Machine-learning estimates, not calculations

- β-Ga2O3 (C2/m), Re on the Ga site adjacent to Sc on the Ga site: surrogate DFT-HSE06 (remark: shallow levels aren't counted) transition level below conduction band (+3/+2) 2.73 eV
- wurtzite AlN (P63mc), O on N's site next to Sn on Al's site: surrogate DFT-HSE06 (remark: shallow levels aren't counted) transition level below conduction band (+2/0) 2.52 eV
- monoclinic ZrO2 (P21/c), Se(i) migration, q = 0: estimated DFT-HSE06 migration barrier 1.98 eV
- gallium arsenide (GaAs), La on the Ga site adjacent to interstitial Be: ML-predicted DFT-HSE06 (remark: shallow levels aren't counted) transition level below conduction band (+2/0) 0.3 eV
- HfSiO4 (I41/amd), Sc on Si's site next to a vacancy of Hf: ML-estimated DFT-HSE06 (remark: shallow levels aren't counted) transition level below conduction band (-4/-5) 4.28 eV
- Si, substitutional Ag atom adjacent to a substitutional B atom: ML-predicted DFT-HSE06 (remark: shallow levels aren't counted) transition level above valence band (+1/0) 0.08 eV
- rutile GeO2, Lu on the Ge site adjacent to interstitial Mn: estimated DFT-HSE06 (remark: shallow levels aren't counted) transition level above valence band (0/-1) 3.59 eV
- indium phosphide (InP), Se on the P site adjacent to W on the In site: ML-predicted DFT-HSE06 binding energy (positive if they attract) (Fermi level at the conduction band's bottom) 0.43 eV
- 4H-SiC (P63mc), Mg on the Si site adjacent to Zr on the C site: ML-estimated DFT-HSE06 binding energy (positive if they attract) (between neutral defects) 3.13 eV
- gallium nitride (GaN), Si on the Ga site adjacent to interstitial vanadium: ML-predicted DFT-HSE06 binding energy (positive if they attract) (Si_Ga(+1) + vanadium_i(+3) → Si_Ga–vanadium_i(+4)) -1.39 eV
- bixbyite In2O3 (Ia-3), C on O's site next to interstitial K: ML-estimated DFT-HSE06 (remark: shallow levels aren't counted) transition level below conduction band (+7/+5) 1.51 eV
- monoclinic HfO2 (P21/c), B on Hf's site next to Li on Hf's site: ML-estimated DFT-HSE06 (remark: shallow levels aren't counted) transition level above valence band (-1/-2) 1.43 eV
- Ge, Br(i) migration, q = -1: ML-DFT-r2SCAN migration barrier 1.19 eV
- α-Al2O3 (R-3c), C on the O site adjacent to In on the Al site: ML-predicted DFT-HSE06 (remark: shallow levels aren't counted) transition level above valence band (+2/0) 2.92 eV
- ordered Hf0.5Zr0.5O2 (Pc), Al on the Hf site adjacent to Li on the Zr site, alloy with ordered site occupancy: surrogate DFT-HSE06 binding energy (positive if they attract) (Al_Hf(0) + Li_Zr(0) → Al_Hf–Li_Zr(0)) 1.33 eV
- α-quartz SiO2, Se on the O site adjacent to the O vacancy: ML-estimated DFT-HSE06 (remark: shallow levels aren't counted) transition level above valence band (+2/0) 2.69 eV